Estimated by a model fitted to DFT

When a tellurium–magnesium defect pair (TeO–MgHf) in monoclinic HfO2 (P2_1/c) is calculated with estimated hybrid DFT (HSE06), the pair binding energy (isolated defects minus complex) for Mg(Hf)[2-] + Te(O)[2+] ⇌ (Mg(Hf)-Te(O))[0] is 2.59 eV.
When Fe on Al's site next to Fe on Al's site in wurtzite AlN (P63mc) is calculated with surrogate hybrid DFT (HSE06), the pair binding energy (isolated defects minus complex) for Fe(Al)[1-] + Fe(Al)[0] ⇌ (Fe(Al)-Fe(Al))[1-] is 0.28 eV.
We ran ML-DFT (r2SCAN) on Mn migration by the interstitial mechanism in ZnTe (F-43m) (zinc-blende, charge +1) and found that its migration barrier is 0.43 eV.
We ran ML-hybrid DFT (HSE06) on a chlorine–tin defect pair (Cl(i)–Sn(In)) in zinc-blende InP and found that its pair binding energy (isolated defects minus complex) for Sn(In)[1+] + Cl(i)[1-] ⇌ (Sn(In)-Cl(i))[0] is 0.48 eV.